| Compound | Symmetry | Case | Theory | min(ET − EV, EC − ET) for the deepest defect level [eV] |
|---|---|---|---|---|
| Zn$_2$CdSe$_3$ | Cc | K substituting for Zn | ML-r²SCAN+rVV10, against HSE06's band edges | 0.56 |
| orthorhombic Cs2GeS3 | Pbca, No. 61 | H_i defect | ML-r²SCAN+rVV10, against HSE06's band edges | 1.64 |
| Be4SiAs2Se3 | I-4m2 | Au on Be's site | ML-r²SCAN, against HSE06's band edges | 0.78 |
| orthorhombic Ag3SbTe4 | Pmn21, No. 31 | H_i defect | ML-r²SCAN, against HSE06's band edges | 0.193 |